{"compound": "monoclinic CsTlSn2F10 (cesium thallium tin fluoride)", "space_group": "C2/c", "method": "ML-DFT-HSE06", "ion-clamped dielectric constant": 2.26}
{"compound": "triclinic LiGaGe2Sr5As2", "space_group": "P-1", "method": "ML-r²SCAN+rVV10", "modulus of elasticity in shear [GPa]": 25.5}
{"compound": "AgCdSeI", "space_group": "Pmma", "system": "Ag migration by the interstitial mechanism, charge: 1, path: the easiest", "method": "ML-HSE06 on a learned potential's paths", "migration energy barrier [eV]": 0.11}
{"compound": "SiO2/HfO2 (amorphous, oxide dipole layer with Sm/Nb = 75/25)", "method": "ML-DFT-r2SCAN", "remark": "a learned potential made the glass; this method failed a lab check; the HfO2 is largely crystalline", "threshold voltage shift ΔVth [V]": -0.357}
{"compound": "monoclinic CrTe2 (chromium telluride)", "space_group": "C2/m", "system": "(20-1) slab", "method": "ML-RPBE", "OH adsorption energy (RPBE) [eV]": 0.89}
{"compound": "amorphous SiO2/HfO2 with an oxide layer of 75% Cs and 25% Ag", "method": "ML-DFT-r2SCAN", "remark": "a learned potential made the glass; this method failed a lab check; the HfO2 is largely crystalline", "threshold voltage shift ΔVth [V]": -2.022}
{"compound": "ZrGeO4(001)/CaI2(0001) interface", "method": "ML-r²SCAN+rVV10 with HSE06 band edges", "valence band lineup (ZrGeO4 measured from CaI2) [eV]": -1.92}
{"compound": "hexagonal Sr2IrTaO6 (strontium iridium tantalum oxide)", "space_group": "P63/mmc", "system": "(10-14) slab, from the bulk band edges", "method": "ML-DFT-r2SCAN", "ionization potential [eV]": 4.79}
{"compound": "Pb(111) on LiTaO3(11−20) (lithium niobate structure)", "method": "ML-r²SCAN+rVV10 with HSE06 band edges", "barrier height ΦBn [eV]": 0.94}
{"compound": "La5Pt2Au2", "space_group": "I4", "method": "ML-DFT-r2SCAN", "ΔEf [eV atom⁻¹]": -0.97}
{"compound": "monoclinic Cu-Au-Sc compound Cu5Au4Sc2 (100) surface", "space_group": "P2/m", "method": "ML-RPBE", "COOH adsorption energy (RPBE) [eV]": -0.99}
{"compound": "amorphous Sb–S (31 at.% Sb and 69 at.% S)", "method": "ML-r²SCAN+D3", "remark": "a learned potential made the glass", "energy of formation (E_form) [eV atom⁻¹]": -0.12}